So the ML-estimated C_11 of Al5Ge3 is 71 GPa.